Approximate values: calculated results with some random noise added.

For reference, the approximate HSE06 substitutional impurity energy on the arsenic site in the bulk region of GaAs, referenced to the principal interface site for N incorporated on As or P sites at the In0.5Ga0.5P/GaAs(001) heterojunction interface (1.56×10¹⁴ atoms/cm²) is about 0.16 eV.
For a system consisting of Pb in place of Ge or Si at the interface of Ge on Si(110) (1.59×10¹⁴ per cm²), the approximate r2SCAN substitutional impurity energy in the bulk of the germanium, referenced to the principal interfacial site is 0.01 eV.
Approximate r2SCAN puts the ΔE vs. main interface site (Si site, atomic layer 1 of Si) for Tl in place of Ge or Si at the interface of Si0.75Ge0.25 on Si(001) (1.69×10¹⁴ per cm²) (remark: the alloy is an ordered stand-in) at about 0.12 eV.
With approximate HSE06, the energy of the impurity replacing In in the third atomic layer of InP with respect to the main interface site for B in place of Al or In at the interface of In0.5Al0.5As on InP(001) (1.43×10¹⁴ per cm²) is 0.0 eV.
The approximate r2SCAN substitutional impurity energy on the silicon site in the bulk region of Si0.5Ge0.5, referenced to the principal interface site for C_Ge or C_Si at the Si0.5Ge0.5/Ge(001) heterointerface (1.55×10¹⁴ atoms/cm²) (remark: the alloy is an ordered stand-in) is about 0.02 eV.
Within the approximate r2SCAN approximation, the ΔE (substituting for Si in Si atomic layer 2, relative to the main interface site) for an interfacial Sb_Ge or Sb_Si defect in the Si0.75Ge0.25/Si(001) heterostructure (1.69×10¹⁴ atoms/cm²) (remark: the alloy is an ordered stand-in) takes the value 0.00 eV.
Approximate r2SCAN | B_Ge or B_Si at the Si0.5Ge0.5/Ge(001) heterointerface (1.55×10¹⁴ atoms/cm²) (remark: the alloy is an ordered stand-in) | substitutional impurity energy on the silicon site in the bulk region of Si0.5Ge0.5, referenced to the principal interface site | 0.12 eV
In the case of the GaP/Si(001) heterojunction with C replacing an interfacial Si atom (1.69×10¹⁴ atoms/cm²), the ΔE vs. main interface site (Si site, atomic layer 1 of Si) from approximate r2SCAN is 1.31 eV.
For an interfacial B_Ge or B_Si defect in the Si0.5Ge0.5/Si(001) heterostructure (1.69×10¹⁴ atoms/cm²) (remark: the alloy is an ordered stand-in), the substitutional impurity energy in the bulk of the silicon, referenced to the principal interfacial site expected from approximate HSE06 is about 0.1 eV.
The approximate HSE06 data give the E_rel of an interstitial in the In0.5Al0.5P interior vs. the main interface site for an interstitial copper atom at the interface of In0.5Al0.5P grown on (001)-oriented In0.5Ga0.5P (1.55×10¹⁴ atoms/cm²) as 0.0 eV.
For the substitutional impurity energy on the gallium site in the bulk region of GaAs, referenced to the principal interface site for Zn incorporated on Al or Ga sites at the Al0.25Ga0.75As/GaAs(001) heterojunction interface (1.56×10¹⁴ atoms/cm²), the approximate HSE06 value is about 0.0 eV.
When the Ge/Si(001) heterostructure with an interfacial Ge or Si atom replaced by S (1.69×10¹⁴ atoms/cm²) is treated with approximate r2SCAN, the ΔE (substituting for Ge in Ge atomic layer 2, relative to the main interface site) is about 0.05 eV.
When the Ge/Si(001) heterostructure with an interfacial Ge or Si atom replaced by Te (1.69×10¹⁴ atoms/cm²) is treated with approximate r2SCAN, the solute energy relative to the main interface site (Si site, third atomic layer on the Si side) is 0.0 eV.
Here the ΔE vs. main interface site (Ge site, atomic layer 1 of Ge) for Be_Ge or Be_Si at the Si0.5Ge0.5/Ge(001) heterointerface (1.55×10¹⁴ atoms/cm²) (remark: the alloy is an ordered stand-in) is given by approximate r2SCAN as about 0.20 eV.
Q: What is the approximate r2SCAN energy at the In site in the seventh atomic layer of InP relative to the main interface site for Sc incorporated on Al or In sites at the In0.5Al0.5As/InP(001) heterojunction interface (1.43×10¹⁴ atoms/cm²)? A: 0.04 eV.
What does approximate r2SCAN give for the solute energy relative to the main interface site (Si site, third atomic layer on the Si side) of the Ge/Si(111) heterostructure with an interfacial Ge or Si atom replaced by In (1.95×10¹⁴ atoms/cm²)? about 0.4 eV.
